Estimated by a model fitted to DFT

Crystal  Theory  Interfacial work of separation [J/m2]
tetragonal K2HgO2(001) on orthorhombic CoAsS(010)  ML-predicted r2SCAN+rVV10  0.4